Approximate values from a learned model for possibly hypothetical materials (not first-principles results):

ML-r²SCAN+rVV10 run on orthorhombic Sc2SeS2 (Immm), (121) surface plane finished: ionization energy = 5.92 eV
ML-r2SCAN run on orthorhombic KLiBaF4 (Cmcm), (130) surface plane finished: ionization energy = 6.68 eV
ML-r²SCAN+rVV10 run on monoclinic P8S9 (P2/c), (110) surface plane finished: ionization energy = 6.27 eV
ML-r2SCAN run on monoclinic K2Ho2B2TeO10 (P21/c), (010) surface plane (remark: 4f levels left out) finished: ionization energy = 5.10 eV
ML-r²SCAN+rVV10 run on AcMoN3 (R3c), (11-20) surface finished: ionization energy = 5.28 eV
ML-r²SCAN+rVV10 run on monoclinic Sr4ON2 (P21/c), (010) surface plane finished: ionization energy = 2.15 eV
ML-r2SCAN run on tetragonal ZnRuTeO6 (P42nm), (110) surface plane finished: ionization energy = 6.42 eV
ML-r²SCAN+rVV10 run on Ga2Po5 (I4/m), (310) surface finished: ionization energy = 5.09 eV
ML-r2SCAN run on rhombohedral LiBe2Ge3N5 (R3m), (11-20) surface plane finished: ionization energy = 5.02 eV
ML-r²SCAN+rVV10 run on monoclinic Ca2Sn2As3P (C2), (101) surface plane finished: ionization energy = 4.74 eV
ML-r2SCAN run on rhombohedral MgZn3Si3As6S (R3), (01-15) surface plane finished: ionization energy = 5.33 eV
ML-r2SCAN run on Sr2HgS3 (Pnma), (101) surface finished: ionization energy = 4.49 eV